Rough figures, taken from calculations and perturbed at random.

For the E_seg (bulk → site) for a substitutional boron impurity at the amorphous-Co0.50Si0.50-on-Si contact (sample 4, atomic plane 1, Si site 3, first shell of 3 Co and 2 Si), the approximate r2SCAN (VASP, relaxed) value is 0.09 eV.
We consider Sn substituting for Si in plane 4 (site 1, 4 Si neighbors) at the a-Ti0.50Si0.50/Si interface, sample 14, for which the approximate r2SCAN (Ansatz, unrelaxed, k points: 2, spin orbit: False) E_seg (bulk → site) is 0.11 eV.
Going by approximate r2SCAN (VASP, relaxed, spin orbit: False), the E_seg (bulk → site) for In for Si in plane 3 (site 1, with 2 Ge and 2 Si as neighbours) at a contact of amorphous Ti0.50(Si,Ge)0.50 on Si0.5Ge0.5, sample 9 should be -0.41 eV.
The value we adopt for the approximate HSE06 + spin-orbit coupling E_seg (bulk → site) of the B-doped a-Ti0.33(Si,Ge)0.67/Si0.5Ge0.5 interface (sample 4, dopant on Si site 3 in layer 1, coordination 2 Ti + 2 Ge + 2 Si) is about -0.6 eV.
What does approximate r2SCAN (Ansatz, on VASP's structure) give for the E_seg (bulk → site) of B substituting for Si in plane 3 (site 1, 4 Si neighbors) at the a-Ti0.50Si0.50/Si interface, wide sample 1? -0.84 eV.
For substitutional S on the Si site (site 1, 3 Ge and 1 Si neighbors) in the film of an amorphous Ti0.50(Si,Ge)0.50 contact on Si0.5Ge0.5 (wide sample 6), the approximate r2SCAN (VASP, unrelaxed, k points: 3) E_seg (bulk → site) is -1.77 eV.
Approximate HSE06 + spin-orbit coupling E_seg (bulk → site) for Al for Si in plane 5 (site 3, with 4 Si as neighbours) at a contact of amorphous Ti0.50Si0.50 on Si, wide sample 3: -1.30 eV.
If approximate r2SCAN (VASP, relaxed) is used for the Sb-doped a-Ti0.50(Si,Ge)0.50/Si0.5Ge0.5 contact (sample 6, dopant on Ge site 3 in plane 4, with 1 Ge and 3 Si neighbors), the resulting E_seg (bulk → site) is -0.58 eV.
The entry for a substitutional aluminum impurity at the amorphous-Ti0.62Si0.38-on-Si contact (sample 1, atomic plane 2, Si site 3, first shell of 1 Ti and 4 Si) records the approximate r2SCAN (VASP, relaxed, force limit: 0.01) E_seg (bulk → site) as about -0.80 eV.
In approximate r2SCAN (Ansatz, on VASP's structure), the E_seg (bulk → site) associated with the selenium interstitial at site 1 (1 Ti, 4 Ge and 4 Si neighbours) in an amorphous Ti0.50(Si,Ge)0.50 contact layer on Si0.5Ge0.5 (sample 3) is -1.60 eV.
The predicted E_seg (bulk → site) for S for Si in plane 1 (site 1, with 2 Ge and 2 Si as neighbours) at a contact of amorphous Ti0.50(Si,Ge)0.50 on Si0.5Ge0.5, sample 11, using approximate r2SCAN (VASP, relaxed, force limit: 0.01), is about -1.31 eV.
If approximate r2SCAN (VASP, relaxed, k points: 4, spin orbit: False) is used for Sb substituting for Si in plane 4 (site 1, 4 Si neighbors) at the a-Ni0.50Si0.50/Si interface, sample 1, the resulting E_seg (bulk → site) is about -0.48 eV.
Note on the P-doped a-Ti0.50(Si,Ge)0.50/Si0.5Ge0.5 interface (sample 4, dopant on Si site 1 in layer 1, coordination 2 Ti + 1 Ge + 3 Si): E_seg (bulk → site) with approximate r2SCAN (VASP, relaxed) is -0.9 eV.
We report the approximate HSE06 + spin-orbit coupling E_seg (bulk → site) for Al substituting for Si in plane 4 (site 4, 4 Si neighbors) at the a-Ti0.33Si0.67/Si interface, sample 2 as about -0.67 eV.
The approximate HSE06 + spin-orbit coupling functional places the E_seg (bulk → site) for As for Ge in plane 3 (site 4, with 1 Ti, 1 Ge and 3 Si as neighbours) at a contact of amorphous Ti0.33(Si,Ge)0.67 on Si0.5Ge0.5, sample 4 at -0.28 eV.
For a system consisting of P_Ge on the film side of the a-Ti0.50(Si,Ge)0.50/Si0.5Ge0.5 interface (site 6, coordinated by 5 Ti and 2 Si, sample 6), the approximate HSE06 (VASP, unrelaxed, cutoff ev: 420, datasets: semicore, k points: 2) E_seg (bulk → site) is about -1.25 eV.
The entry for Se substituting for Si in plane 1 (site 1, 4 Si neighbors) at the a-Pt0.50Si0.50/Si interface, sample 1 records the approximate HSE06 (VASP, unrelaxed) E_seg (bulk → site) as about -1.60 eV.
As for the As-doped a-Ti0.33(Si,Ge)0.67/Si0.5Ge0.5 contact (sample 3, dopant on Ge site 3 in plane 2, with 1 Ge and 3 Si neighbors), the E_seg (bulk → site) with approximate r2SCAN (VASP, relaxed, k points: 4) comes out at about -0.52 eV.
